{"formula": "Cs₂SbCl₃F₂", "sg": "P1̄, no. 2", "xc": "ML-r2SCAN+rVV10 shifted to the HSE06 gap", "absorption coefficient at 589 nm from direct transitions [per μm]": 0.0}
{"formula": "barium strontium tantalum oxide (Ba₃SrTa₂O₉)", "sg": "P3̄m1, no. 164", "xc": "ML-r2SCAN+U shifted to the HSE06 gap", "absorption coefficient at 589 nm from direct transitions [per μm]": 0.0}